1. RhDy3O6 [Cmc2_1]: ML-r2SCAN low-frequency dielectric constant 15.4